# Approximate values from a learned model (not simulated directly)

Compound & Functional & Remark & W$_{sep}$ [J/m2] \\
\hline
CaNb2O6 (110) (Pbcn) deposited on Cs2PtCl6 (110) (Fm-3m) & ML-r²SCAN+rVV10 & this method failed a lab check & 0.34 \\
cubic PbS(100) with a cubic Na(110) overlayer & ML-r²SCAN+rVV10 & this method failed a lab check & 0.61 \\
SiC(110) [F$\bar{4}$3m] with a trigonal Ni$_2$In$_3$(01$\bar{1}$1) overlayer & ML-r²SCAN+rVV10 & this method failed a lab check & 2.09 \\
R-3m YOF(0001) on I4/mmm Sr4P2O(001), fit 2 & ML-r²SCAN+rVV10 & this method failed a lab check & 0.45 \\
P42/nmc ZrO2(101) on Fm-3m ScS(100) & ML-r²SCAN+rVV10 & this method failed a lab check & 1.46 \\
orthorhombic NdRhO$_3$(011) with a rhombohedral PtCoO$_2$(0001) overlayer & ML-r²SCAN+rVV10 & this method failed a lab check & 3.62 \\
P-3m1 Ba5Ta4O15(0001) on F-43m CdSe(110) & ML-r²SCAN+rVV10 & this method failed a lab check & 0.35 \\
tetragonal CoF$_2$(110) with a rhombohedral GeSb$_2$Te$_4$(0001) overlayer, fit 4 & ML-r²SCAN+rVV10 & this method failed a lab check & 0.30 \\
cubic LaTe(100) with a cubic Cu(111) overlayer & ML-r²SCAN+rVV10 & this method failed a lab check & 1.70 \\
cubic KCl(100) with a cubic Mo$_3$Ge(100) overlayer & ML-r²SCAN+rVV10 & this method failed a lab check & 0.61 \\
cubic Cu(100) with a tetragonal Mo$_2$N(001) overlayer, fit 2 & ML-r²SCAN+rVV10 & this method failed a lab check & 2.96 \\
rhombohedral AlF$_3$(10$\bar{1}$4) with a cubic AgI(110) overlayer & ML-r²SCAN+rVV10 & this method failed a lab check & 0.29 \\
F-43m ScPtSb(110) on I-42d SiO2(001) & ML-r²SCAN+rVV10 & this method failed a lab check & 1.90 \\
cubic LaRh$_2$(100) with a hexagonal Ti$_2$GaN(0001) overlayer & ML-r²SCAN+rVV10 & this method failed a lab check & 4.16 \\
Fm-3m KH(110) on Pnma YF3(101) & ML-r²SCAN+rVV10 & this method failed a lab check & 0.76 \\
orthorhombic SrZrO$_3$(010) with an orthorhombic Ga(001) overlayer, fit 2 & ML-r²SCAN+rVV10 & this method failed a lab check & 1.01 \\